Output of a DFT surrogate for known or invented materials (not first-principles results):

In0.625Al0.125Ga0.25Sb/Al0.4375Ga0.5625As0.5P0.5 on GaAs(110) by ML-HSE06 + spin-orbit coupling (remark: this method failed a lab check) → conduction band lineup (Al₀.₄₃₇₅Ga₀.₅₆₂₅As₀.₅P₀.₅ measured from In₀.₆₂₅Al₀.₁₂₅Ga₀.₂₅Sb) 0.6 eV
In0.3125Al0.6875N/Al0.5625Ga0.4375N on Al0.625Ga0.375N(10−10) by ML-HSE06 + spin-orbit coupling (remark: this method failed a lab check) → conduction band lineup (Al₀.₅₆₂₅Ga₀.₄₃₇₅N measured from In₀.₃₁₂₅Al₀.₆₈₇₅N) 0.9 eV
InGaAs (In fraction 0.25)/In₀.₂₅Al₀.₇₅As₀.₅₆₂₅P₀.₄₃₇₅ heterojunction on a (001) GaAs substrate by ML-HSE06 + spin-orbit coupling (remark: this method failed a lab check) → conduction band lineup (In₀.₂₅Al₀.₇₅As₀.₅₆₂₅P₀.₄₃₇₅ measured from In₀.₂₅Ga₀.₇₅As) 0.4 eV
SiGe (Ge fraction 0.90625)/InP heterojunction on a (001) Si₀.₇₅Ge₀.₂₅ substrate by ML-HSE06 + spin-orbit coupling (remark: this method failed a lab check) → conduction band lineup (InP measured from Si₀.₀₉₃₇₅Ge₀.₉₀₆₂₅) -0.2 eV
CdSe/ZnSSe (Se fraction 0.75) heterojunction on a (001) Zn₀.₆₈₇₅Cd₀.₃₁₂₅Se substrate by ML-HSE06 + spin-orbit coupling (remark: this method failed a lab check) → conduction band lineup (ZnS₀.₂₅Se₀.₇₅ measured from CdSe) 0.8 eV
In0.4375Al0.5625As0.75Sb0.25/Al0.4375Ga0.5625As0.0625Sb0.9375 on AlSb(001) by ML-HSE06 + spin-orbit coupling (remark: this method failed a lab check) → conduction band lineup (Al₀.₄₃₇₅Ga₀.₅₆₂₅As₀.₀₆₂₅Sb₀.₉₃₇₅ measured from In₀.₄₃₇₅Al₀.₅₆₂₅As₀.₇₅Sb₀.₂₅) 0.5 eV
In₀.₅Ga₀.₅As₀.₅₆₂₅P₀.₄₃₇₅/GaAsSb (Sb fraction 0.5) heterojunction on a (001) Zn₀.₃₇₅Cd₀.₆₂₅Se substrate by ML-HSE06 + spin-orbit coupling (remark: this method failed a lab check) → conduction band lineup (GaAs₀.₅Sb₀.₅ measured from In₀.₅Ga₀.₅As₀.₅₆₂₅P₀.₄₃₇₅) 0.2 eV
SiGe (Ge fraction 0.5)/SiGe (Ge fraction 0.1875) heterojunction on a (001) Si₀.₈₇₅Sn₀.₁₂₅ substrate by ML-HSE06 + spin-orbit coupling (remark: this method failed a lab check) → conduction band lineup (Si₀.₈₁₂₅Ge₀.₁₈₇₅ measured from Si₀.₅Ge₀.₅) -0.3 eV
GaAsSb (Sb fraction 0.4375)/ZnS₀.₃₁₂₅Se₀.₁₂₅Te₀.₅₆₂₅ heterojunction on a (001) InP substrate by ML-HSE06 + spin-orbit coupling (remark: this method failed a lab check) → conduction band lineup (ZnS₀.₃₁₂₅Se₀.₁₂₅Te₀.₅₆₂₅ measured from GaAs₀.₅₆₂₅Sb₀.₄₃₇₅) 0.5 eV
InGaSb (In fraction 0.3125)/InP heterojunction on a (001) InP substrate by ML-HSE06 + spin-orbit coupling (remark: this method failed a lab check) → conduction band lineup (InP measured from In₀.₃₁₂₅Ga₀.₆₈₇₅Sb) -0.3 eV
GaAs0.4375P0.4375Sb0.125/GaAs0.0625P0.9375 on GaP(001) by ML-HSE06 + spin-orbit coupling (remark: this method failed a lab check) → conduction band lineup (GaAs₀.₀₆₂₅P₀.₉₃₇₅ measured from GaAs₀.₄₃₇₅P₀.₄₃₇₅Sb₀.₁₂₅) 0.1 eV
GaAsSb (Sb fraction 0.9375)/HgCdSe (Hg fraction 0.1875) heterojunction on a (110) ZnTe substrate by ML-HSE06 + spin-orbit coupling (remark: this method failed a lab check) → conduction band lineup (Hg₀.₁₈₇₅Cd₀.₈₁₂₅Se measured from GaAs₀.₀₆₂₅Sb₀.₉₃₇₅) -0.8 eV
In0.5Al0.5As0.9375Sb0.0625/GaP on GaSb(001) by ML-HSE06 + spin-orbit coupling (remark: this method failed a lab check) → conduction band lineup (GaP measured from In₀.₅Al₀.₅As₀.₉₃₇₅Sb₀.₀₆₂₅) -0.2 eV
ZnCdSe (Zn fraction 0.125)/Cd₀.₁₂₅Mg₀.₈₇₅Se₀.₄₃₇₅Te₀.₅₆₂₅ heterojunction on a (001) GaAs substrate by ML-HSE06 + spin-orbit coupling (remark: this method failed a lab check) → conduction band lineup (Cd₀.₁₂₅Mg₀.₈₇₅Se₀.₄₃₇₅Te₀.₅₆₂₅ measured from Zn₀.₁₂₅Cd₀.₈₇₅Se) 0.9 eV
InGaAs (In fraction 0.8125)/InAlAs (In fraction 0.75) heterojunction on a (001) GaAs substrate by ML-HSE06 + spin-orbit coupling (remark: this method failed a lab check) → conduction band lineup (In₀.₇₅Al₀.₂₅As measured from In₀.₈₁₂₅Ga₀.₁₈₇₅As) 0.3 eV
AlSb/InPSb (Sb fraction 0.5) heterojunction on a (001) InAs substrate by ML-HSE06 + spin-orbit coupling (remark: this method failed a lab check) → conduction band lineup (InP₀.₅Sb₀.₅ measured from AlSb) -0.9 eV
GaSb/GaAsSb (Sb fraction 0.4375) heterojunction on a (001) InP substrate by ML-HSE06 + spin-orbit coupling (remark: this method failed a lab check) → conduction band lineup (GaAs₀.₅₆₂₅Sb₀.₄₃₇₅ measured from GaSb) -0.4 eV
InP/AlGaAs (Al fraction 0.125) heterojunction on a (001) Al₀.₁₂₅Ga₀.₈₇₅As₀.₇₅Sb₀.₂₅ substrate by ML-HSE06 + spin-orbit coupling (remark: this method failed a lab check) → conduction band lineup (Al₀.₁₂₅Ga₀.₈₇₅As measured from InP) 0.1 eV
SiGe (Ge fraction 0.875)/In₀.₅Ga₀.₅As₀.₈₁₂₅P₀.₁₈₇₅ heterojunction on a (110) Ge substrate by ML-HSE06 + spin-orbit coupling (remark: this method failed a lab check) → conduction band lineup (In₀.₅Ga₀.₅As₀.₈₁₂₅P₀.₁₈₇₅ measured from Si₀.₁₂₅Ge₀.₈₇₅) -0.2 eV
In0.875Ga0.125As0.625P0.375/ZnSe0.8125Te0.1875 on Si0.25Ge0.75(001) by ML-HSE06 + spin-orbit coupling (remark: this method failed a lab check) → conduction band lineup (ZnSe₀.₈₁₂₅Te₀.₁₈₇₅ measured from In₀.₈₇₅Ga₀.₁₂₅As₀.₆₂₅P₀.₃₇₅) 0.6 eV
InGaAs (In fraction 0.3125)/ZnCdS (Zn fraction 0.4375) heterojunction on a (001) InP substrate by ML-HSE06 + spin-orbit coupling (remark: this method failed a lab check) → conduction band lineup (Zn₀.₄₃₇₅Cd₀.₅₆₂₅S measured from In₀.₃₁₂₅Ga₀.₆₈₇₅As) 0.3 eV
In₀.₅Al₀.₂₅Ga₀.₂₅As/AlAsSb (Sb fraction 0.5) heterojunction on a (001) In₀.₂₅Al₀.₇₅As substrate by ML-HSE06 + spin-orbit coupling (remark: this method failed a lab check) → conduction band lineup (AlAs₀.₅Sb₀.₅ measured from In₀.₅Al₀.₂₅Ga₀.₂₅As) 0.5 eV
Hg₀.₁₂₅Zn₀.₈₇₅S₀.₆₈₇₅Te₀.₃₁₂₅/InGaAs (In fraction 0.5) heterojunction on a (110) Ge substrate by ML-HSE06 + spin-orbit coupling (remark: this method failed a lab check) → conduction band lineup (In₀.₅Ga₀.₅As measured from Hg₀.₁₂₅Zn₀.₈₇₅S₀.₆₈₇₅Te₀.₃₁₂₅) -0.2 eV
AlAs0.75P0.25/GaAs0.4375P0.5625 on GaAs(001) by ML-HSE06 + spin-orbit coupling (remark: this method failed a lab check) → conduction band lineup (GaAs₀.₄₃₇₅P₀.₅₆₂₅ measured from AlAs₀.₇₅P₀.₂₅) 0.3 eV